Within ML-r²SCAN, Sb4Ru5Al [P4/mmm] is found to have a fraction of incident sunlight absorbed by an opaque specimen of 47.1 %.
RbZnPO4 [P21] was studied in ML-r²SCAN + SOC, where its conduction-band spin splitting Δc equals 0.0 meV.